Estimated by a model fitted to DFT

| compound | theory | remark | separation work [J/m²] |
|---|---|---|---|
| Fm-3m ScS(100) grown on I4/mmm Cs2HgO2(110) | ML-predicted r²SCAN+rVV10 | this method failed a lab check: work of separation | 1.27 |
| Pm-3m Sc3InN(100) on P6/mmm LaGa2(0001) | ML-predicted r²SCAN+rVV10 | - | 2.44 |
| P63/mmc PtSb(10-10) on P4132 Nb3Al2C(110) | ML-predicted r²SCAN+rVV10 | - | 2.8 |
| Im-3m Mo(100) grown on P6/mmm LaCu2(0001) | ML-predicted r²SCAN+rVV10 | - | 3.78 |
| I-42m Cu2ZnGeS4(001) on P42/mnm SnO2(110) | ML-predicted r²SCAN+rVV10 | - | 0.63 |
| P63/mmc Ti(10-10) grown on Fm-3m PbTe(100) | ML-predicted r²SCAN+rVV10 | this method failed a lab check: work of separation | 2.19 |
| P42/mnm MoO2(101) grown on I4/m Ti5Te4(100) | ML-predicted r²SCAN+rVV10 | - | 1.43 |
| Fm-3m Ac(111) grown on P42/mnm V8N(100) | ML-predicted r²SCAN+rVV10 | - | 2.69 |
| Cmcm ScGe2(010) on Fm-3m BaSe(100) | ML-predicted r²SCAN+rVV10 | this method failed a lab check: work of separation | 0.61 |
| Pna21 BeSiN2(100) grown on Cmc21 Si2N2O(100) | ML-predicted r²SCAN+rVV10 | - | 3.87 |
| P21/m ZrTe3(001) on Fm-3m Ir(110) | ML-predicted r²SCAN+rVV10 | - | 2.21 |
| P6/mmm ThIr5(0001) grown on R-3 In6WO12(0001) | ML-predicted r²SCAN+rVV10 | this method failed a lab check: work of separation | 2.22 |